Machine-learning estimates, not calculations

compound, theory, remark, work of separation [J/m2]
Pm-3m HoRh(110) on C2/m Ta2Te3(20-1), ML-predicted r2SCAN+rVV10, -, 1.42
Pm-3m CsPbF3(110) on I41/amd ScVO4(101), ML-predicted r2SCAN+rVV10, -, 0.73
AgScO2(01-12) on a MgSb2O6(100) substrate, ML-predicted r2SCAN+rVV10, -, 1.01
PtTe(0001) on a Cu3Ge(100) substrate, ML-predicted r2SCAN+rVV10, -, 1.08
P4/mmm NbIr(110) on P4/mmm FePd(101), ML-predicted r2SCAN+rVV10, -, 4.08
P63/mmc Sm(0001) on P-3m1 Ba5Ta4O15(0001), ML-predicted r2SCAN+rVV10, this method failed a lab check: work of separation, 1.55
Pd2Ge(11-21) on a Ni(100) substrate, ML-predicted r2SCAN+rVV10, -, 3.66
P6/mmm TiB2(10-11) on R-3m NiCl2(0001), ML-predicted r2SCAN+rVV10, this method failed a lab check: work of separation, 0.48